HfCaSe3 (space group P6_3/mmc); ML-r²SCAN+rVV10; Drude plasma energy ħΩ_p 0.68 eV
La3Pd2Pt7 (space group R-3m); ML-DFT (r2SCAN); Drude plasma energy ħΩ_p 3.01 eV
SnZn3Pd4Sc2 (space group P-4m2); ML-DFT (r2SCAN); Drude plasma energy ħΩ_p 4.30 eV
Bi3MnCa (space group Cmmm); ML-DFT (r2SCAN); Drude plasma energy ħΩ_p 3.51 eV
Li2Cs2As (space group P-3m1); ML-DFT (r2SCAN); Drude plasma energy ħΩ_p 2.13 eV
ordered InSn0.5Ge1.5Pd6 (space group I-4); ML-DFT (r2SCAN); Drude plasma energy ħΩ_p 3.70 eV
Co6Zn5Al11Zr6 (space group P1); ML-DFT (r2SCAN); Drude plasma energy ħΩ_p 1.90 eV
CuCoCr3Zn3Ta4 (space group F-43m); ML-DFT (r2SCAN); Drude plasma energy ħΩ_p 1.94 eV
Zn6AgZr2 (space group P-3m1); ML-DFT (r2SCAN); Drude plasma energy ħΩ_p 3.94 eV
RuCu7V10Y (space group Pmmm); ML-DFT (r2SCAN); Drude plasma energy ħΩ_p 2.47 eV
Sc2TaB2 (space group P4/mbm); ML-DFT (r2SCAN); Drude plasma energy ħΩ_p 3.80 eV
NdMgTi2H7 (space group I41md); ML-DFT (r2SCAN); Drude plasma energy ħΩ_p 1.06 eV
BiLuHoO2 (space group I4/mmm); ML-DFT (r2SCAN); Drude plasma energy ħΩ_p 5.20 eV
Sn3MgCaSr4Ba2 (space group P-6m2); ML-DFT (r2SCAN); Drude plasma energy ħΩ_p 0.98 eV
BiLa3Se (space group P6_3/mmc); ML-r²SCAN+rVV10; Drude plasma energy ħΩ_p 2.26 eV
Li2EuGaAu5 (space group Cmme); ML-DFT (r2SCAN); Drude plasma energy ħΩ_p 3.74 eV
CoBaAs (space group Cmce); ML-DFT (r2SCAN); Drude plasma energy ħΩ_p 1.06 eV
Fe5Rh6As (space group Immm); ML-DFT (r2SCAN); Drude plasma energy ħΩ_p 3.82 eV
Au8WRuZr2Ba10 (space group P2/m); ML-DFT (r2SCAN); Drude plasma energy ħΩ_p 1.90 eV
Al2V6O (space group Pm); ML-DFT (r2SCAN); Drude plasma energy ħΩ_p 1.77 eV
Pd2Co2Mg6La4Ca7 (space group C2/m); ML-DFT (r2SCAN); Drude plasma energy ħΩ_p 1.97 eV
BaNi2Al4 (space group Pnma); ML-DFT (r2SCAN); Drude plasma energy ħΩ_p 3.48 eV
Mo4TiY3 (space group P4/mmm); ML-DFT (r2SCAN); Drude plasma energy ħΩ_p 4.15 eV
Ta5C2P (space group I4/mcm); ML-DFT (r2SCAN); Drude plasma energy ħΩ_p 4.24 eV
In5Ag4Ni (space group P4/mmm); ML-DFT (r2SCAN); Drude plasma energy ħΩ_p 7.05 eV
FeVCr6 (space group P4/mmm); ML-DFT (r2SCAN); Drude plasma energy ħΩ_p 2.91 eV
AgPd6Fe (space group P4/mmm); ML-DFT (r2SCAN); Drude plasma energy ħΩ_p 5.63 eV
InAu2Mg4 (space group R-3m); ML-DFT (r2SCAN); Drude plasma energy ħΩ_p 6.21 eV
BiNiO4 (space group P2/m); ML-r²SCAN+rVV10; Drude plasma energy ħΩ_p 1.61 eV
BaTeGeAs2 (space group C2/m); ML-r²SCAN+rVV10; Drude plasma energy ħΩ_p 1.78 eV
ordered SbTe0.5Se2.5 (space group Cmcm); ML-DFT (r2SCAN); Drude plasma energy ħΩ_p 1.77 eV
Y2AuRe2 (space group Immm); ML-DFT (r2SCAN); Drude plasma energy ħΩ_p 4.02 eV